Provenance: each value below was estimated by a machine-learned model emulating the named method, and none was calculated or measured. Some random noise has been added.

What does ML-estimated r2SCAN give for the segregation energy (minimum dopant energy over interface sites minus its energy within the semiconductor) of interstitial Li in the interfacial region of Gd<sub>3</sub>Si<sub>5</sub> (AlB2 type with ordered vacancies)/Si (110) (remark: an idealized interface)? -0.7 eV.
In ML-estimated r2SCAN, the interface segregation energy (referenced to the dopant inside the semiconductor, negative if the best interface site attracts it) associated with P occupying one Si site in the interfacial region of Mo<sub>3</sub>Si/Si (111) (remark: an idealized interface) is -0.5 eV.
Entry for Sn at a site normally held by Si at the interface between Pt<sub>2</sub>Si and Si (111) (remark: an idealized interface): ML-estimated r2SCAN interface segregation energy (referenced to the dopant inside the semiconductor, negative if the best interface site attracts it) = -0.31 eV.
ML-estimated r2SCAN puts the interface segregation energy (referenced to the dopant inside the semiconductor, negative if the best interface site attracts it) for one Ni atom in an interstitial position at an interface site in the amorphous Zr<sub>0.9</sub>Y<sub>0.1</sub>O<sub>1.95</sub>/Si (001) stack (remark: an idealized interface; a learned potential made the glass) at -0.5 eV.
In ML-estimated r2SCAN, the solute segregation energy (energy with the dopant at its preferred interface site less that with it in the semiconductor) associated with an interstitial Nb atom at the buried interface of AuSn-covered Si (001) (remark: an idealized interface) is -1.97 eV.
With exchange and correlation described by ML-estimated r2SCAN, the dopant segregation energy (best interface site relative to the semiconductor interior, negative if the interface is preferred) for the vanadium interstitial where Au<sub>2</sub>Ga meets Si (110) (remark: an idealized interface) is -1.1 eV.
The entry for one Zn atom in place of a host Si atom where amorphous SiO<sub>2</sub> meets SiGe<sub>3</sub> (001) (remark: an idealized interface; a learned potential made the glass) records the ML-estimated r2SCAN interface segregation energy as about -0.16 eV.
For an interstitial Zn atom in the interfacial region of V<sub>3</sub>Si/Si (110) (remark: an idealized interface), the segregation energy per atom (most stable interface position minus a position inside the semiconductor) expected from ML-estimated r2SCAN is about -2.7 eV.
Our ML-estimated r2SCAN estimate of the segregation energy (energy change on moving the dopant from inside the semiconductor to its most stable interface site) for Ti at an interstitial site at the interface between TaPd<sub>3</sub> and Ge (111) (remark: an idealized interface) is -2.4 eV.
